A fitted model's guesses for real and hypothetical materials (not simulated directly)

formula	symmetry	system	theory	result
NiGeTeO6	No. 102	temperature: 300	ML-r2SCAN meta-GGA	average LTC at 300 K excluding isotope scattering, from r2SCAN Boltzmann transport calculations 27 W/m-K
Ag2BeSiTe3Se	No. 8	temperature: 300	ML-r2SCAN meta-GGA	average LTC at 300 K excluding isotope scattering, from r2SCAN Boltzmann transport calculations 1.2 W/m-K
CsYBeSe3	No. 63	-	ML-r2SCAN+rVV10	average LTC at 300 K excluding isotope scattering, from r2SCAN Boltzmann transport calculations 1.8 W/m-K
Ca4Mg4CuP6Pb	No. 2	300 K	ML-r2SCAN meta-GGA	isotopically pure lattice thermal conductivity 2.0 W/m-K
NaBiGeTe3	No. 12	300 K	ML-r2SCAN+rVV10	isotopically pure lattice thermal conductivity 0.8 W/m-K
Gd2MgO4	No. 164	temperature: 300	ML-r2SCAN meta-GGA	average LTC at 300 K excluding isotope scattering, from r2SCAN Boltzmann transport calculations 4 W/m-K
Ga2Ni2SnO7	No. 74	300 K	ML-r2SCAN meta-GGA	isotopically pure lattice thermal conductivity 23 W/m-K
Ba2Ca7F18	No. 2	300 K	ML-r2SCAN+U	isotopically pure lattice thermal conductivity 2.0 W/m-K
LaAcO3	No. 161	300 K	ML-r2SCAN meta-GGA	isotopically pure lattice thermal conductivity 4 W/m-K
LaNiN3	No. 1	-	ML-r2SCAN meta-GGA	average LTC at 300 K excluding isotope scattering, from r2SCAN Boltzmann transport calculations 3.2 W/m-K
calcium dioxide (CaO2)	No. 63	300 K	ML-r2SCAN meta-GGA	isotopically pure lattice thermal conductivity 11 W/m-K
Ca2TiO4	No. 70	300 K	ML-r2SCAN meta-GGA	isotopically pure lattice thermal conductivity 6 W/m-K
Ca2MgS3	No. 62	300 K	ML-r2SCAN+rVV10	isotopically pure lattice thermal conductivity 4 W/m-K
BaAu2SiS4	C2221	at 300 K	ML-r2SCAN meta-GGA	isotopically pure lattice thermal conductivity 1.2 W/m-K
Be8GeSi2As2Se7	No. 115	temperature: 300	ML-r2SCAN meta-GGA	average LTC at 300 K excluding isotope scattering, from r2SCAN Boltzmann transport calculations 94 W/m-K
AgV2O6	P-1	at 300 K	ML-r2SCAN meta-GGA	isotopically pure lattice thermal conductivity 5 W/m-K
Ba4SrSi6B33P11	No. 31	300 K	ML-r2SCAN meta-GGA	isotopically pure lattice thermal conductivity 17 W/m-K
Fr4KRb7Sb4	No. 185	300 K	ML-r2SCAN+rVV10	isotopically pure lattice thermal conductivity 0.31 W/m-K
GaPO4	P1	-	ML-r2SCAN meta-GGA	average LTC at 300 K excluding isotope scattering, from r2SCAN Boltzmann transport calculations 2.7 W/m-K
Na2Bi4O7	No. 15	300 K	ML-r2SCAN meta-GGA	isotopically pure lattice thermal conductivity 1.1 W/m-K
Rb2Nb2SeO9	No. 12	temperature: 300	ML-r2SCAN+rVV10	average LTC at 300 K excluding isotope scattering, from r2SCAN Boltzmann transport calculations 1.7 W/m-K
ordered Mg0.5Cd0.5S	No. 122	temperature: 300	ML-r2SCAN+rVV10	average LTC at 300 K excluding isotope scattering, from r2SCAN Boltzmann transport calculations 8 W/m-K
Ca4Br3ClF4	P1	at 300 K	ML-r2SCAN meta-GGA	isotopically pure lattice thermal conductivity 1.5 W/m-K
NiSe2	Pa-3	temperature: 300	ML-r2SCAN meta-GGA	average LTC at 300 K excluding isotope scattering, from r2SCAN Boltzmann transport calculations 8 W/m-K
Cu6WSiS8	P63mc	at 300 K	ML-r2SCAN meta-GGA	isotopically pure lattice thermal conductivity 5 W/m-K
La6Hf6TlBrO25	No. 63	300 K	ML-r2SCAN meta-GGA	isotopically pure lattice thermal conductivity 2.5 W/m-K
LuAl3O6	No. 146	temperature: 300	ML-r2SCAN meta-GGA	average LTC at 300 K excluding isotope scattering, from r2SCAN Boltzmann transport calculations 11 W/m-K
Cs4HgSnBi2Te2	No. 5	-	ML-r2SCAN meta-GGA	average LTC at 300 K excluding isotope scattering, from r2SCAN Boltzmann transport calculations 0.25 W/m-K
KRbTl7SbTe6	No. 1	-	ML-r2SCAN meta-GGA	average LTC at 300 K excluding isotope scattering, from r2SCAN Boltzmann transport calculations 0.25 W/m-K
Ag2BeSnTe3S	Cm	at 300 K	ML-r2SCAN+rVV10	isotopically pure lattice thermal conductivity 1.1 W/m-K
HfMgZnSeS3	No. 6	300 K	ML-r2SCAN meta-GGA	isotopically pure lattice thermal conductivity 5 W/m-K
Ho3TaO7	No. 1	-	ML-r2SCAN meta-GGA	average LTC at 300 K excluding isotope scattering, from r2SCAN Boltzmann transport calculations 2.8 W/m-K